Calculated results with some random noise added

CaF2 [Fm-3m], F at an interstitial site directly beside the La_Ca substitutional defect | approximate HSE06 | thermodynamic +1/0 level above the valence band 1.49 eV
HfZrO4 [Pc], one W atom in place of a host Hf atom as a nearest neighbour of a vacancy on the O sublattice, an ordered alloy | approximate HSE06 (remark: some electrons of W_Hf–v_O(-4) may be the host's own; some electrons of W_Hf(-3) may be the host's own) | stabilization energy of the pair in W_Hf(-3) + v_O(-1) → W_Hf–v_O(-4) 1.45 eV
wurtzite AlN, complex of an Y_Al substitution and a nitrogen interstitial | approximate HSE06 | binding energy (attraction positive) for Y_Al(+1) + N_i(+2) → Y_Al–N_i(+3) 0.68 eV
HfO2 [Pca21], substitutional F on the O site in the first coordination shell of substitutional La on the Hf site | approximate HSE06 | location of ε(+1/0) above the valence band edge 0.88 eV
SnO2, interstitially diffusing Ag in charge state +1, rutile | approximate r2SCAN | migration barrier (along [0 0 1]) 0.09 eV
bulk 2H-WSe2, Cl_Se-V_Se pair [+1] | approximate HSE06 | kinetic barrier to long-range diffusion (within the (0 0 1) plane) 3.56 eV
orthorhombic Si2N2O, P occupying one Si site as a nearest neighbour of one P atom in place of a host Si atom | approximate HSE06 (remark: some electrons of P_Si–P_Si(-4) may be the host's own; P_Si–P_Si(-4) may not be converged) | -2/-4 ionization level above the VBM 6.26 eV
monoclinic ZrO2 [P21/c], Sr on Zr's site next to Sr on Zr's site | approximate HSE06 (remark: the host may rearrange around Sr_Zr–Sr_Zr(0); the host may rearrange around Sr_Zr–Sr_Zr(-2)) | transition level below conduction band (0/-2) 3.5 eV
Ni [Fm-3m], vacancy-mediated Mg diffusion, fcc, on Ni's site, paired with a vacancy of Ni | approximate r2SCAN | migration enthalpy (in all three dimensions) 1.65 eV
diamond cubic Si [Fd-3m], platinum atom occupying a silicon site next to a hydrogen atom at an interstitial site | approximate HSE06 | binding energy evaluated at the conduction band's bottom 1.57 eV
bixbyite Sc2O3, C_O–V_O complex carrying total charge 0 | approximate r2SCAN | rate-limiting migration barrier (in all three dimensions) 2.37 eV
cubic diamond (C), nearest-neighbour pair of a single Al atom replacing C and a single Si atom replacing C | approximate HSE06 | complex binding energy for total charge +1 1.22 eV
zinc-blende GaAs [F-43m], nearest-neighbor pair of nitrogen replacing an arsenic atom and a gallium atom occupying an arsenic site | approximate HSE06 | +1/0 level below the conduction band minimum 1.16 eV
hexagonal La2O3, aluminum substituting for lanthanum next to substitutional strontium on the lanthanum sublattice | approximate HSE06 (remark: the host may rearrange around Al_La–Sr_La(+1); the host may rearrange around Sr_La(+1)) | complex binding energy with E_F at the host's own trapped hole's level 0.14 eV
zinc-blende ZnTe, Ti atom at an interstitial site carrying total charge +2, unpaired electrons: 2 | approximate r2SCAN | diffusion barrier (in all three dimensions) 1.37 eV
α-Al2O3, Ge on Al's site next to Zn on Al's site | approximate HSE06 | binding energy with the Fermi level at mid-gap 1.06 eV
HfSiO4 [I41/amd], interstitial K atoms, q = +1, zircon-type | approximate HSE06 | activation energy for migration (along [0 0 1]) 0.46 eV
SrTiO3, Ga_int^+3, tetragonal | approximate r2SCAN | activation energy for migration (in all three dimensions) 0.32 eV
tungstenite (WS2) [P63/mmc], extra, interstitial H atom beside the W vacancy | approximate HSE06 | pair binding energy at total charge 0 1.92 eV
SiC, mobile interstitial B [+1], 4H | approximate r2SCAN | long-range migration barrier (within the (0 0 1) plane) 0.47 eV
TiO2, Au(i) in charge state +1, anatase | approximate HSE06 | hopping barrier for long-range diffusion (in all three dimensions) 1.11 eV
α-quartz SiO2, Al_Si-Hf_Si complex | approximate HSE06 (remark: the host may rearrange around Al_Si–Hf_Si(+1)) | binding energy evaluated at the valence band's top -0.28 eV
3C-GaP, nearest-neighbour configuration of a single N atom replacing P and an empty Ga lattice site | approximate HSE06 (remark: N_P–v_Ga can rearrange into a lower defect) | -1/-2 level, VBM-referenced 1 eV
β-Si3N4, first-neighbour pair formed by C on the N sublattice and the O-on-N substitution | approximate HSE06 (remark: the host may rearrange around O_N(0)) | binding energy (positive if they attract) (between neutral defects) 3.02 eV